Surrogate-model predictions

[surrogate r²SCAN] θ-Al2O3 in C2/m, #12, migration of the As interstitial, q=+3: migration barrier = 1.12 eV